Predictions of a model fitted to DFT (not calculations)

glassy SiAsSe (atomic ratio Si:As:Se = 25:18:57); an ML model of a learned potential; mass density (ρ): 3.35 g/cm^3
1L h-BN on a Fe(110) electrode; ML-r2SCAN+rVV10 with HSE06 band edges (remark: this method failed a lab check); φ<sub>Bn</sub>: 2.20 eV
Ge0.875Sn0.125/GaAs0.5P0.5 on GaAs(001); ML-HSE06 with spin–orbit coupling (remark: this method failed a lab check); barrier height for holes going from Ge<sub>0.875</sub>Sn<sub>0.125</sub> to GaAs<sub>0.5</sub>P<sub>0.5</sub>: 0.96 eV
two-layer NiTe slab; ML-r2SCAN+rVV10 (remark: this method failed a lab check); work of adhesion: 0.607 J m-2
LiCa12Al2Si11P25 (C2), (001) surface; ML-r2SCAN; surface energy σ: 0.82 J m-2
IrO<sub>2</sub>(101) (rutile type)–Tl(0001) interface; ML-r2SCAN+rVV10 (remark: this method failed a lab check); interfacial work of separation: 1.58 J m-2
(100)-oriented Hf<sub>3</sub>NbN<sub>4</sub> surface (Pm-3m); ML-r2SCAN; surface energy σ: 1.57 J m-2
InTiMoO<sub>6</sub> (P4<sub>2</sub>nm); ML-r2SCAN+U+rVV10; average electron effective mass: 3.2 m_0
KCeF5 (Immm), (011) surface, from the bulk band edges; ML-r2SCAN; VBM depth below vacuum: 9.03 eV
Ag2CuSnSe4 (I-42m), neutral missing silver atom, Ag-rich chemical potentials; ML-r2SCAN+rVV10; E<sub>f</sub>: 0.77 eV
cubic ZrIr<sub>3</sub>(110)/trirutile ZnSb<sub>2</sub>O<sub>6</sub>(100) Schottky contact; ML-r2SCAN+rVV10 with HSE06 band edges (remark: this method failed a lab check); φ<sub>Bn</sub>: -0.25 eV
LuInSn (Pmm2); ML-r2SCAN; estimated bandgap: 0.00 eV
Al0.4375Ga0.5625Sb/Cd0.9375Mg0.0625Se on GaSb(110); ML-HSE06 with spin–orbit coupling (remark: this method failed a lab check); barrier height for holes going from Al<sub>0.4375</sub>Ga<sub>0.5625</sub>Sb to Cd<sub>0.9375</sub>Mg<sub>0.0625</sub>Se: 1.45 eV
cubic Ba<sub>2</sub>MgWO<sub>6</sub>(100)/half-Heusler HoNiSb(110); ML-r2SCAN+rVV10 with HSE06 band edges (remark: 4f levels left out); barrier height for holes going from Ba<sub>2</sub>MgWO<sub>6</sub> to HoNiSb: -3.76 eV
CaSn3 on Si(001), with segregated As; ML-r2SCAN with HSE06 band edges (remark: this method failed a lab check); φ<sub>Bn</sub>: 0.20 eV
Rh<sub>3</sub>Te<sub>2</sub> on an AlGaN<sub>2</sub>(10-10) substrate; ML-r2SCAN with HSE06 band edges (remark: this method failed a lab check); φ<sub>Bn</sub>: 2.34 eV
hexagonal NbAu<sub>2</sub>(10-10)/zircon-type TaBO<sub>4</sub>(110); ML-r2SCAN+rVV10 (remark: this method failed a lab check); interfacial work of separation: 2.38 J m-2
CdS/InAs<sub>1−x</sub>P<sub>x</sub> (x = 0.875) interface, (001) orientation, at the in-plane lattice constant of InP; ML-HSE06 with spin–orbit coupling (remark: this method failed a lab check); barrier height for holes going from CdS to InAs<sub>0.125</sub>P<sub>0.875</sub>: -0.97 eV
amorphous Hf79Ti12Zr5Si4 oxide; ML-r2SCAN with HSE06's shift (remark: a learned potential made the glass; this method failed a lab check); estimated E<sub>Tauc</sub>: 4.39 eV
La<sub>4</sub>FeAl<sub>3</sub>O<sub>12</sub> (P-1); ML-r2SCAN; B<sub>0</sub>: 195 GPa
Sc3GaS6 (Cmc21), S vacancy, in the growth that favours it most; ML-r2SCAN with HSE06 band edges (remark: further charges may be stable); formation energy (E<sub>F</sub> = E<sub>g</sub>/2): 1.13 eV
glassy Si<sub>26.4</sub>Ba<sub>4.5</sub>La<sub>3.7</sub>Hf<sub>2.6</sub>O<sub>52.1</sub>N<sub>10.7</sub>; ML-r2SCAN+rVV10 (remark: a learned potential made the glass); modulus of elasticity: 82 GPa
Zn0.4375Cd0.5625Se/Cd0.0625Mg0.9375S0.6875Se0.3125 on InP(001); ML-HSE06 with spin–orbit coupling (remark: this method failed a lab check); barrier height for electrons going from Zn<sub>0.4375</sub>Cd<sub>0.5625</sub>Se to Cd<sub>0.0625</sub>Mg<sub>0.9375</sub>S<sub>0.6875</sub>Se<sub>0.3125</sub>: 1.01 eV
glassy MgBOH (atomic ratio Mg:B:O:H = 4:85:5:6, mass density 2.341 g cm⁻³); ML-r2SCAN+rVV10 (remark: a learned potential made the glass); modulus of elasticity: 301 GPa
AgCd<sub>2</sub>GaTe<sub>4</sub> (C222<sub>1</sub>); ML-r2SCAN+rVV10 (remark: without LO-TO splitting); highest phonon wavenumber at q = 0 (without LO–TO splitting): 204 cm-1
TaNi<sub>2</sub>Ga on an In<sub>2</sub>AsP(001) substrate; ML-r2SCAN with HSE06 band edges (remark: this method failed a lab check); φ<sub>Bn</sub>: -0.06 eV
Mn<sub>2</sub>TaBiO<sub>6</sub> (R3); ML-r2SCAN; estimated bandgap: 2.37 eV
Ra3Mo2O9 (Cm), (114) surface; ML-r2SCAN+U; surface energy σ: 0.53 J m-2
RbNb3O8 (Cmcm), Nb vacancy; ML-HSE06 (remark: further charges may be stable); (0/−) charge transition level above the VBM: 1.68 eV
Ag<sub>2</sub>CdSnSeS<sub>3</sub> (Cm), Ti<sub>Sn</sub> defect, in the growth that favours it most; ML-r2SCAN+rVV10 with HSE06 band edges (remark: further charges may be stable); formation energy (E<sub>F</sub> = E<sub>g</sub>/2): 0.64 eV
(21-30)-oriented Hg<sub>11</sub>Tl surface (P6/mmm); ML-r2SCAN+rVV10; work function: 4.13 eV
AgGdCl<sub>4</sub> (I4<sub>1</sub>/a), at 300 K; ML-r2SCAN; κ<sub>lat</sub> without phonon-isotope scattering: 0.67 W/m-K